Surrogate-model predictions

Calculations on P212121 GeF2(101) on P63mc BeO(10-10) with estimated r²SCAN+rVV10 yield a work per unit area to separate the interface into two free surfaces of 0.7 J/m².
Calculations on hexagonal Mo2GaC(0001) on a hexagonal PrBr3(10-10) substrate with estimated r²SCAN+rVV10 (remark: this method failed a lab check: work of separation) yield a work per unit area to separate the interface into two free surfaces of 1 J/m².
Calculations on P63/mcm Nb5N6(0001) on R-3 ZnGeO3(0001) with estimated r²SCAN+rVV10 (remark: this method failed a lab check: work of separation) yield a work per unit area to separate the interface into two free surfaces of 3.3 J/m².
Calculations on B2 ThTe(110) on a rhombohedral NaTmS2(0001) substrate with estimated r²SCAN+rVV10 (remark: this method failed a lab check: work of separation) yield a work per unit area to separate the interface into two free surfaces of 1 J/m².
Calculations on tetragonal NbP(103) on a rhombohedral SrCN2(11-20) substrate with estimated r²SCAN+rVV10 (remark: this method failed a lab check: work of separation) yield a work per unit area to separate the interface into two free surfaces of 0.7 J/m².
With estimated r²SCAN+rVV10, we obtain for tetragonal FePt(001) on a cubic perovskite RbGeI3(100) substrate (remark: this method failed a lab check: work of separation) a work per unit area to separate the interface into two free surfaces of 1.3 J/m².
With estimated r²SCAN+rVV10, we obtain for cubic Li2AgSb(100) on a cubic SrTe(100) substrate a work per unit area to separate the interface into two free surfaces of 0.9 J/m².
Calculations on rhombohedral HgIn(01-12) on a cubic HfRu(100) substrate with estimated r²SCAN+rVV10 yield a work per unit area to separate the interface into two free surfaces of 3.1 J/m².
Calculations on cubic MgPd(100) on a hexagonal Sr(0001) substrate with estimated r²SCAN+rVV10 yield a work per unit area to separate the interface into two free surfaces of 2.4 J/m².
With estimated r²SCAN+rVV10, we obtain for hexagonal LiPd(10-11) on an orthorhombic Ag2GeO3(001) substrate (remark: this method failed a lab check: work of separation) a work per unit area to separate the interface into two free surfaces of 2.6 J/m².
With estimated r²SCAN+rVV10, we obtain for hexagonal Pt2Si3(0001) on a body-centered cubic Nb(111) substrate a work per unit area to separate the interface into two free surfaces of 4.3 J/m².
With estimated r²SCAN+rVV10, we obtain for orthorhombic Rb2PtS2(013) on a tetragonal CuAlSe2(110) substrate a work per unit area to separate the interface into two free surfaces of 0.6 J/m².
With estimated r²SCAN+rVV10, we obtain for Pm-3m BaSnO3(100) on R-3m CuAlO2(01-12) a work per unit area to separate the interface into two free surfaces of 1.9 J/m².
With estimated r²SCAN+rVV10, we obtain for Pm-3m FeCo(110) on P63/mmc ScTe(10-10) a work per unit area to separate the interface into two free surfaces of 1.4 J/m².
With estimated r²SCAN+rVV10, we obtain for hexagonal TaSi2(10-11) on a cubic Cu3Au(100) substrate a work per unit area to separate the interface into two free surfaces of 3.4 J/m².
Calculations on hexagonal LaCu2(10-11) on a hexagonal MoP(0001) substrate with estimated r²SCAN+rVV10 yield a work per unit area to separate the interface into two free surfaces of 3.3 J/m².
With estimated r²SCAN+rVV10, we obtain for fcc Cu(110) on an orthorhombic PtO2(010) substrate (remark: this method failed a lab check: work of separation) a work per unit area to separate the interface into two free surfaces of 3.2 J/m².
Calculations on hexagonal LaCu2(0001) on a body-centered cubic Li(110) substrate with estimated r²SCAN+rVV10 yield a work per unit area to separate the interface into two free surfaces of 1.8 J/m².
Calculations on orthorhombic CoB(210) on a tetragonal BaTe3(001) substrate with estimated r²SCAN+rVV10 (remark: this method failed a lab check: work of separation) yield a work per unit area to separate the interface into two free surfaces of 1 J/m².
With estimated r²SCAN+rVV10, we obtain for Ru(0001) in contact with MoSi2(110) (remark: this method has passed no lab check, and failed one on pairs that react) a reversible work per unit area to separate the interface into two free surfaces of 4.8 J/m².
With estimated r²SCAN+rVV10, we obtain for H-phase Ti2AlN(10-10) on an orthorhombic Nb2B3(010) substrate a work per unit area to separate the interface into two free surfaces of 3.4 J/m².
With estimated r²SCAN+rVV10, we obtain for hexagonal MoC(11-20) on a trigonal GeO2(10-11) substrate (remark: this method failed a lab check: work of separation) a work per unit area to separate the interface into two free surfaces of 2.3 J/m².
Calculations on I4/mmm SrGa4(112) on P-6m2 ZrTe(10-10) with estimated r²SCAN+rVV10 yield a work per unit area to separate the interface into two free surfaces of 0.7 J/m².
Calculations on trigonal TiTe2(0001) on a cubic LaTe(100) substrate with estimated r²SCAN+rVV10 yield a work per unit area to separate the interface into two free surfaces of 1.1 J/m².
Calculations on rhombohedral Ni3S2(10-11) on a hexagonal YCu5(11-21) substrate with estimated r²SCAN+rVV10 yield a work per unit area to separate the interface into two free surfaces of 2.3 J/m².
Calculations on tetragonal YSi2(101) on a tetragonal NbPd3(001) substrate with estimated r²SCAN+rVV10 yield a work per unit area to separate the interface into two free surfaces of 3.8 J/m².
Calculations on P-6m2 TaN(10-11) on Cmc21 MoP2(111) with estimated r²SCAN+rVV10 yield a work per unit area to separate the interface into two free surfaces of 3.9 J/m².
With estimated r²SCAN+rVV10, we obtain for body-centered cubic V(100) on an orthorhombic MoO3(100) substrate (remark: this method failed a lab check: work of separation) a work per unit area to separate the interface into two free surfaces of 2.9 J/m².
Calculations on PbFCl-type LaSF(101) on a cubic BaSnO3(100) substrate with estimated r²SCAN+rVV10 yield a work per unit area to separate the interface into two free surfaces of 1.5 J/m².
Calculations on orthorhombic SrHfO3(001) on a tetragonal Bi2O2Se(103) substrate with estimated r²SCAN+rVV10 yield a work per unit area to separate the interface into two free surfaces of 1.3 J/m².
Calculations on tetragonal CuGaSe2(101) on a yellow TlI(010) substrate with estimated r²SCAN+rVV10 yield a work per unit area to separate the interface into two free surfaces of 0.3 J/m².
With estimated r²SCAN+rVV10, we obtain for Sc(0001) in contact with NaCl(001) (remark: this method failed a lab check: a work of adhesion's change between two substrates) a reversible work per unit area to separate the interface into two free surfaces of 0.5 J/m².